{"formula": "Sn₂In₄Sr₃", "sg": "C2", "xc": "ML-r2SCAN", "energy of the lowest plasmon mode [eV]": 11.2}
{"formula": "CuMgV2O6", "sg": "Amm2", "xc": "ML-r²SCAN+U shifted to the HSE06 gap", "ideal PCE at 0.5 μm absorber thickness (direct transitions only) [%]": 8.3}